# Output of a DFT surrogate for real and hypothetical materials

Task: estimate the ML-DFT-r2SCAN result for BaSrF4 (Pnma).
Answer: estimated bandgap volume deformation potential αV -4.90 eV

Q: What does ML-r2SCAN+rVV10 give for orthorhombic AuDy2RbSe4 (Cmcm) (remark: 4f levels left out)?
A: The estimated bandgap volume deformation potential αV is 1.98 eV.

Task: estimate the ML-r2SCAN+U result for monoclinic O24PbSn3Ti10 (P2/c).
Answer: estimated bandgap volume deformation potential αV 2.77 eV

Q: What does ML-r2SCAN+U give for tetragonal F6Ge2Mn (P4_2/mnm)?
A: The estimated bandgap volume deformation potential αV is 2.46 eV.

Q: What does ML-r2SCAN+rVV10 give for Rb2GaAlS4 (Fddd)?
A: The estimated bandgap volume deformation potential αV is -2.42 eV.

Q: What does ML-r2SCAN+rVV10 give for monoclinic In9MgS4Te21Y7 (C2)?
A: The estimated bandgap volume deformation potential αV is 1.15 eV.

Task: estimate the ML-r2SCAN+U result for tetragonal O4PZr (I4_1md).
Answer: estimated bandgap volume deformation potential αV -1.42 eV

Task: estimate the ML-r2SCAN+rVV10 result for tetragonal CrN4SZn4 (I-4).
Answer: estimated bandgap volume deformation potential αV -0.72 eV

Task: estimate the ML-r2SCAN+rVV10 result for trigonal Mo2S2Se4Si (P-3m1).
Answer: estimated bandgap volume deformation potential αV 2.32 eV

Q: What does ML-r2SCAN+U+rVV10 give for monoclinic FeO6SnTi (P2_1)?
A: The estimated bandgap volume deformation potential αV is -1.79 eV.

Q: What does ML-r2SCAN+rVV10 give for triclinic C20H24CuS2O4 (P-1)?
A: The estimated bandgap volume deformation potential αV is 0.04 eV.

Q: What does ML-r2SCAN+rVV10 give for rhombohedral Br9Na3Tb2 (R-3c) (remark: 4f levels left out)?
A: The estimated bandgap volume deformation potential αV is 1.80 eV.

Q: What does ML-r2SCAN+rVV10 give for orthorhombic Be3Rb2Se4 (Ibam)?
A: The estimated bandgap volume deformation potential αV is 1.01 eV.

Q: What does ML-DFT-r2SCAN give for orthorhombic Al8Bi2S16Sr (Pbca)?
A: The estimated bandgap volume deformation potential αV is 0.28 eV.

Q: What does ML-DFT-r2SCAN give for tetragonal CrO6SnTa (P4_2nm)?
A: The estimated bandgap volume deformation potential αV is 0.34 eV.

Q: What does ML-DFT-r2SCAN give for triclinic C18H13AuFP (P-1)?
A: The estimated bandgap volume deformation potential αV is 1.39 eV.